These notes report only estimates from a machine-learned model of what the named methods would give, not calculations or measurements. Some random noise has been added.

If ML-estimated HSE06 is used for the Nb interstitial taken up by a vacancy in silicon, the resulting binding energy (neutral pair relative to its separate neutral parts, positive if bound) is 2.8 eV.
The ML-estimated HSE06 number for the pair dissociation energy (energy needed to split the neutral pair into isolated neutral defects) of SiGe (F-43m) containing interstitial W and Bi on the Ge sublattice as nearest neighbours is -0.1 eV.
Going by ML-estimated HSE06, the pairwise binding energy for one Zn atom in place of a host Ge atom directly beside the Nb interstitial in Ge (Fd-3m) (remark: all defects neutral) should be about 1.6 eV.
This section concerns interstitial Al added to a single Ge4V defect in Si (Fd-3m), whose attachment energy (one extra neutral interstitial joining a neutral cluster, positive if bound) in ML-estimated HSE06 is 5.68 eV.
If ML-estimated HSE06 is used for a single P3V defect in germanium with Ru at an interstitial site attached, the resulting sequential binding energy (energy with which the preformed neutral cluster holds one further neutral interstitial) is 3.7 eV.
Density functional theory with ML-estimated HSE06 puts the neutral-pair binding energy (positive when the pair is more stable than its separate neutral parts) for Pt at a site normally held by Si paired with a single Y atom replacing Si at nearest-neighbour distance in SiGe, ordered as zinc blende (the real alloy is random) at about 1.3 eV.
Here the pairwise binding energy for a defect pair in germanium with one Ba atom in place of a host Ge atom next to one Zr atom in an interstitial position (remark: all defects neutral) is given by ML-estimated HSE06 as 2.21 eV.
[ML-estimated HSE06] The pairing energy (isolated neutral defects minus neutral pair, positive if bound) for silicon containing an interstitial W atom and Ni on a host lattice site as nearest neighbours is 2.52 eV.
Turning to interstitial Zn adjacent to a single N interstitial in Si (Fd-3m), the ML-estimated HSE06 binding energy (drop in energy from two distant neutral defects to one neutral pair) amounts to 1.7 eV.
What does ML-estimated HSE06 give for the pair binding energy (neutral charge states, negative if unbound) of the Ag_i defect and N on the Ge sublattice on neighbouring sites in SiGe? 1.26 eV.
Using ML-estimated HSE06, we find that the binding energy (energy released when two neutral defects form a neutral pair) for Ni substituting for Si and the Ga-on-Si substitution in adjacent positions in the silicon lattice is 0.1 eV.
We consider a pair of adjacent defects in germanium comprising the Mo-on-Ge substitution and interstitial Fe, for which the ML-estimated HSE06 neutral complex binding energy is 1.9 eV.
Modelling interstitial Pt in the first coordination shell of a single B interstitial in SiGe, ordered as zinc blende (the real alloy is random) with ML-estimated HSE06, one finds that the binding energy (neutral pair relative to its separate neutral parts, positive if bound) is about 1.0 eV.
Property: defect-pair binding energy (all species neutral, positive for attraction); system: a pair of adjacent defects in Si comprising substitutional Cl on the Si site and the Au interstitial; ML-estimated HSE06 value: 3.08 eV.
In ML-estimated HSE06, the total association energy (energy released when the vacancy and all dopants come together, all species neutral) associated with a vacancy whose nearest neighbours include one Bi and three S in Si (Fd-3m) is 10.0 eV.
